At the ML-r²SCAN level, TaNbMoMn [F-43m] shows an intraband plasma frequency of 5.90 eV.
At the ML-r²SCAN level, the (30-1) surface plane of Ru2AgKO8 [C2/m] shows a surface energy γ of 0.17 J/m².
According to ML-r²SCAN+rVV10, a Mo(100) contact to 1L-Bi2Se3 has an ideal work of separation (unrelaxed) of 5.15 J/m².
At the ML-PBEsol level, SnNiRh2 [I4/mmm] shows an intrinsic resistivity at 300 K of 11.7 μΩ cm.
According to ML-r²SCAN+U, Co2Mn4Sr3As6O24 [Pc] has an estimated band gap of 2.31 eV.
At the ML-r²SCAN+rVV10 level, Tl4CdI6 [Pbam] (remark: without LO-TO splitting) shows a top zone-centre optical mode of 136 cm⁻¹.
According to ML-r²SCAN, GaGeAs [P3m1] has an ε_s of 14.5.
According to ML-r²SCAN, a neutral N-site vacancy (V_N) in Hf7Na8N12 [P6422] (N-rich chemical potentials) has an E_f of 3.31 eV.
At the ML-r²SCAN level, AlLaNa2S4 [I-42m] shows an effective mass of holes of 1.12 m0.
According to ML-RPBE, the (110) surface plane of Ga2MnCr3 [P4mm] has an OH adsorption energy (RPBE) of -0.43 eV.
According to ML-r²SCAN+rVV10, amorphous Al56Zr34Tl10 oxide (remark: a learned potential made the glass) has a dens. of 4.61 g/cm³.
At the ML-r²SCAN level, the (10-11) surface plane of Al12Sr7BaO24S2 [R3m] shows a surface energy γ of 1.28 J/m².
According to ML-r²SCAN+rVV10, Bi2Sr5Se2S6 [P-3m1] has a r2SCAN-BTE orientationally averaged lattice thermal conductivity at 300 K in the isotopically pure limit of 2.94 W m⁻¹ K⁻¹.
According to ML-HSE06, PbZn2LuKFr2F12 [P1] has an estimated band gap of 6.29 eV.
At the ML-r²SCAN level, La in Ni at 550 K shows a grain-boundary segregation free energy ΔG_seg of -2.20 eV.
According to ML-r²SCAN, SnSr2O4 [Imma] has an ε_s of 10.5.
At the ML-r²SCAN level, the As impurity in Cu at T = 900 K shows a grain-boundary segregation free energy ΔG_seg of -0.58 eV.
At the ML-r²SCAN with HSE06's shift level, amorphous Ge-Se (48 at.% Se, balance Ge) (remark: a learned potential made the glass; this method failed a lab check) shows an estimated optical gap E_opt from Tauc extrapolation of 0.76 eV.
According to ML-r²SCAN+rVV10, the B-ended aluminium diboride-structured VB2(0001)/CoAl(110) interface (remark: this method failed a lab check) has an interface separation energy of 4.11 J/m².
According to ML-r²SCAN, the (101) surface plane of Cu2YGe2 [I4/mmm] has a surface energy γ of 1.41 J/m².
At the ML-r²SCAN with hybrid band edges level, the Nb0.9Ga0.1O2.4–InP interface (remark: a learned potential made the glass; this method failed a lab check) shows a conduction band offset (insulator relative to the semiconductor) of 1.30 eV.
At the ML-r²SCAN level, ZrIrSb [F-43m] shows an effective mass of electrons of 0.72 m0.
According to ML-r²SCAN, the InGaAs2(001)/TaSi2 interface has an interfacial energy of 1.53 J/m².
At the ML-r²SCAN with hybrid band edges level, the B2Ca2O5–SiGe interface (remark: a learned potential made the glass; this method failed a lab check) shows a conduction band offset (insulator relative to the semiconductor) of 2.67 eV.